Surrogate-model predictions

| crystal | theory | remark | work of separation [J/m²] |
|---|---|---|---|
| NbRu(110) [P4/mmm] on top of vanadium nitride (100) [Fm-3m] | ML-r2SCAN+rVV10 | - | 3.05 |
| chromium dioxide (100) [P4_2/mnm] on top of zinc telluride (110) [F-43m] | ML-r2SCAN+rVV10 | this method failed a lab check: work of separation | 1.05 |
| AuZn(110) [Pm-3m] on top of niobium nitride (100) [Fm-3m] | ML-r2SCAN+rVV10 | - | 1.66 |
| tantalum nitride (11-20) [P-62m] on top of iron(II) fluoride (101) [P4_2/mnm] | ML-r2SCAN+rVV10 | this method failed a lab check: work of separation | 1.6 |
| platinum(110) [Fm-3m] on top of strontium sulfide (100) [Fm-3m] | ML-r2SCAN+rVV10 | this method failed a lab check: work of separation | 1.66 |
| I-42m Cu2HgSiTe4(110) on Pm-3m CsAu(110) | ML-r2SCAN+rVV10 | - | 0.67 |
| gold(111) coating on Al-terminated Ti2AlN(0001) | ML-r2SCAN+rVV10 | this method has passed no lab check, and failed one on pairs that react | 3.28 |
| Pd4Se(110) [P-42_1c] on top of Ag2BaS2(0001) [P-3m1] | ML-r2SCAN+rVV10 | this method failed a lab check: work of separation | 1.79 |
| Hf3Si2(110) [P4/mbm] on top of tantalum nitride (10-10) [P-6m2] | ML-r2SCAN+rVV10 | - | 4.06 |
| P63/mmc Mg(10-10) on P21212 Pd7Se4(110) | ML-r2SCAN+rVV10 | - | 2.73 |
| R-3m CuAlO2(01-12) on Immm K2PtS2(011) | ML-r2SCAN+rVV10 | - | 0.73 |
| PtSb(10-10) [P6_3/mmc] on top of Cu3Sn(021) [Pmmn] | ML-r2SCAN+rVV10 | - | 1.75 |
| potassium(110) coating on tantalum carbide (110) | ML-r2SCAN+rVV10 | this method has passed no lab check, and failed one on pairs that react | 1.33 |
| zinc orthostannate (100) [Imma] [spinel (110)] on top of BaAu2P4(001) [Fddd] | ML-r2SCAN+rVV10 | - | 1.5 |
| PrCd(111) [Pm-3m] on top of zirconium carbide (100) [Fm-3m] | ML-r2SCAN+rVV10 | - | 1.77 |
| Pm-3m YPt3(100) on R-3m KLaO2(10-14) | ML-r2SCAN+rVV10 | this method failed a lab check: work of separation | 1.11 |